Estimated by a model fitted to DFT

{"formula": "hafnon (hafnium silicate)", "case": "Y_{Hf}-La_{Hf} associate", "xc": "ML-estimated DFT-HSE06", "Eb (neutral defects, energy released on pairing) [eV]": 0.31}
{"formula": "wurtzite AlN", "sg": "P63mc", "case": "In on Al's site next to Y on Al's site", "xc": "ML-predicted DFT-HSE06", "Eb (Fermi level in the middle of the gap, energy released on pairing) [eV]": -0.09}